Machine-learning estimates, not calculations

| formula | theory | remark | ideal work of separation [J/m2] |
|---|---|---|---|
| interface between W (110) and KCl (001) | ML-estimated r2SCAN+rVV10 | this method failed a lab check: a work of adhesion's change between two substrates | 0.45 |
| Re (10-10)/LuMg (111) | ML-estimated r2SCAN+rVV10 | - | 4.01 |
| Hf (0001)/CaSe (100) | ML-estimated r2SCAN+rVV10 | this method failed a lab check: work of separation | 1.12 |
| I41/amd Sn(101) on Pnma HfSi(001) | ML-estimated r2SCAN+rVV10 | - | 1.9 |
| CrO$_{2}$ (101)/SrAu$_{2}$O$_{4}$ (110) | ML-estimated r2SCAN+rVV10 | this method failed a lab check: work of separation | 2.82 |
| Cu$_{3}$Sn (001)/TbTe (100) | ML-estimated r2SCAN+rVV10 | - | 1.1 |
| ThNiSn (100)/Na$_{2}$S (110) | ML-estimated r2SCAN+rVV10 | - | 0.82 |
| Mo$_{2}$C (111)/NdPdBi (110) | ML-estimated r2SCAN+rVV10 | this method failed a lab check: work of separation | 2.61 |